# Estimates from a network trained on simulations for materials that may not exist

K3BAs2 (C2/c) was studied in ML-r2SCAN+rVV10, where its hole mass equals 1.61 m₀. K3TaSe4 (Pnma) was studied in ML-r2SCAN+rVV10, where its hole mass equals 2.03 m₀. Al2Ti3Si2O13 (Pmna) was studied in ML-r2SCAN, where its hole mass equals 4.2 m₀. Within ML-r2SCAN, Zn5Sb6P4 (P21/c) is found to have a hole mass of 0.292 m₀.